Source of all values: a machine-learned model estimating the named method's output, not calculations or measurements. Some random noise has been added.

For a Sc–Hf defect pair (Sc_Ti–Hf_i) in antiferrodistortive SrTiO3, the binding energy (positive if they attract) (between neutral defects) expected from ML-predicted DFT-HSE06 is 4.4 eV.
Modelling the palladium adatom and an added aluminum atom on top of the layer in adjacent positions in the monolayer MoSe2 lattice with ML-predicted DFT-HSE06, one finds that the binding energy (neutral pair relative to its separate neutral parts, positive if bound) is 1.91 eV.
The predicted association energy (neutral defects, isolated defects minus complex) for the carbon-hydrogen pair (C_i–H_Se) in Se1 Zn1, using ML-predicted DFT-HSE06, is 3.32 eV.
Note that the ML-predicted DFT-HSE06 binding energy (positive if they attract) (between neutral defects) for C on O's site next to interstitial Mn in cubic Sc2O3 (Ia-3) is about 4.74 eV.
We report the ML-predicted DFT-HSE06 pair binding energy (energy released on pairing) for neutral defects for Cl on O's site next to Si on La's site in hexagonal La2O3 (P-3m1) as -0.2 eV.
For the Ag-H pair (Ag_Al–H_i) in rhombohedral LaAlO3, we find the ML-predicted DFT-HSE06 pairing energy (neutral defects, positive if bound) to be 4.00 eV.
For the complex binding energy (neutral pair from neutral constituents, positive if bound) of the Sr_Al–Ru_i center in rhombohedral LaAlO3 (R-3c, #167), ML-predicted DFT-HSE06 yields 4.3 eV.
For the E_b (energy cost of separating the pair) for neutral defects for a germanium-on-scandium substitution neighboring a hydrogen-on-oxygen substitution in cubic Sc2O3, the ML-predicted DFT-HSE06 value is 2.0 eV.
Based on ML-predicted DFT-HSE06, the E_bind (neutral defects, positive if bound) for Re on Ga's site next to interstitial Ag in wurtzite GaN (P63mc) is estimated at 1.05 eV.
Entry for the cadmium–copper complex (Cd$_{Sn}$–Cu$_{Sn}$) in tetragonal tin monoxide: ML-predicted DFT-HSE06 E$_{bind}$ (> 0 is attractive) for neutral defects = 0.39 eV.
Evaluating the binding energy (positive if they attract) (between neutral defects) for Fe on B's site next to interstitial Cu in h-BN (P63/mmc) with ML-predicted DFT-HSE06 gives 2.3 eV.
When a defect pair of interstitial Ti and interstitial Zr in GaAs is treated with ML-predicted DFT-HSE06, the binding energy (positive if they attract) (between neutral defects) is 0.9 eV.
The predicted pairing energy (positive if bound) for neutral pair from neutral constituents for a Mn–Ru defect pair (Mn_i–Ru_Ti) in anatase (TiO2), using ML-predicted DFT-HSE06, is 3.4 eV.
ML-predicted DFT-HSE06 | a vacancy of O next to interstitial Cu in rutile SnO2 (P42/mnm) | E$_{bind}$ (neutral pair from neutral constituents, energy released on pairing) | 1.7 eV
Property: neutral complex binding energy; system: the nearest-neighbour configuration of an adsorbed manganese atom and one chlorine atom adsorbed on the sheet in monolayer MoSe2; ML-predicted DFT-HSE06 value: 2.60 eV.
If you need the binding energy E_b for neutral pair from neutral constituents (isolated defects minus complex) for the complex formed by an As dopant on a S site and interstitial N in 2H-tungsten disulfide (P6_3/mmc), ML-predicted DFT-HSE06 gives about 1.1 eV.
